Neural-network predictions for possibly hypothetical materials (not first-principles results).

ML-r2SCAN meta-GGA run on Ca2ZnAsN(001) slab [P21/m], from the bulk band edges finished: IP = 2.4 eV
ML-r2SCAN+rVV10 run on AcAsSe [Pnma], (210) surface, from the bulk band edges finished: IP = 4.2 eV
ML-r2SCAN+U run on Gd2CoCrO6(11-1) slab [P21/c], from the bulk band edges finished: IP = 5.6 eV
ML-HSE06 hybrid DFT run on Ga2SnTe [I-42d], (101) surface, from the bulk band edges finished: IP = 4.6 eV
ML-HSE06 hybrid DFT run on Sr8MnSb5Br3(112) slab [Immm], from the bulk band edges finished: IP = 3.6 eV
ML-r2SCAN meta-GGA run on Zn2SnHfAs4 [I-42m], (001) surface, from the bulk band edges finished: IP = 5.2 eV
ML-r2SCAN+rVV10 run on BiSiTe3(0001) slab [P-31m], from the bulk band edges finished: IP = 5.0 eV
ML-r2SCAN+rVV10 run on ZrSnS3(101) slab [Pnma], from the bulk band edges finished: IP = 5.1 eV
ML-r2SCAN meta-GGA run on BiRu2O6(10-11) slab [P-31m], from the bulk band edges finished: IP = 5.8 eV
ML-HSE06 hybrid DFT run on spinel Ni2GeO4(110) slab, from the bulk band edges finished: IP = 7.8 eV
ML-HSE06 hybrid DFT run on RbCdClF2(001) slab [P4mm], from the bulk band edges finished: IP = 7.7 eV
ML-r2SCAN+rVV10 run on TeO2(001) slab [P212121], from the bulk band edges finished: IP = 6.4 eV
ML-r2SCAN meta-GGA run on LaZrSbO6(100) slab [Pna21], from the bulk band edges finished: IP = 6.9 eV
ML-r2SCAN meta-GGA run on Ba3Y2Mg2PtO10(11-1) slab [C2/m], from the bulk band edges finished: IP = 3.7 eV
ML-HSE06 hybrid DFT run on Eu(BBr4)2(001) slab [Pbcn], from the bulk band edges finished: IP = 6.5 eV
ML-r2SCAN meta-GGA run on Lu2MnS4 [Fd-3m], (110) surface, from the bulk band edges finished: IP = 6.3 eV